Estimates, from a fitted model

Columns: ML-estimated volume per atom [Å³/atom]; ML-estimated Debye temperature θ_D [kelvins]
Co3Ag2As4O14 12.3 360
Cr3As2H24S8N12 (P2/c) 11.6 290
Cs4V21S25 18.9 310
CsAlP3H5O12 12.1 370
BaZn2Se4 27 210
Ag3Er2RbSe5 25 200
Ag2Pb2O7F2 (Amm2) 13.7 240
Sc2AsPO8 11.0 630
Nb5CuH12SIN2 (P-1) 11.5 320
Na2Ti3OF12 13.2 360
Cd9B2C4Br8 24 160
NaYSCl2O4 17.8 290
Gd3SbS3O4 17.7 300
CeCdP0.4As0.6O 19.9 280
KPS3 (Immm) 26 200
Pr2CuOsO6 12.4 350
PrRu3C2 (P6/mmm) 13.5 400
La0.98Pr0.02ZnPb 27 230
Li2Eu1.75Na0.25Ta3O10 12.3 430
BaSiSeS6 25 230
CsAg3PbO4 18.5 160
NaHoP2H2SeO7 13.3 340
C8H36B6CrS2 8.9 340
La2S3O12 13.9 360
Tm3Cr3Cu2Si 17.9 280
NPd2Ge 13.1 260
TlPt (Pm-3m) 20 180
NaH3Ir2S3 15.2 220
Cd3Rh (R32) 18.7 220
ZrRhGe0.95In0.05 16.6 350
F (Cmce) 15.3 150
Na3NdFe2O6 (P2_1/c) 12.9 460